Estimated by a model fitted to DFT

Compound; Space group; Case; Method; Remark; Result
monoclinic ZrO2; P21/c; S_O-Ni_i complex; surrogate HSE06; shallow levels aren't counted; ε(+2/+1) measured down from the conduction band edge 2.87 eV
silicon; -; Ag on Si's site next to Au on Si's site; ML-estimated HSE06; shallow levels aren't counted; transition level below conduction band (-1/-2) 0.09 eV